Learned estimates of DFT results for real and hypothetical materials (not simulated directly)

With ML-r2SCAN+rVV10, we obtain for the ML ZrS₂/Au(100) interface a work of separation without relaxation of 0.73 J m⁻². With ML-HSE, we obtain for the (201) surface plane of Sr₃AlSb₃ (Cmmm) (from the bulk band edges) an IP of 3.69 eV.